# Properties predicted by machine learning for materials that may not exist

VRh4CuSi2 in P4/mmm was studied in ML-r2SCAN, where its predicted band gap equals 0.0 eV.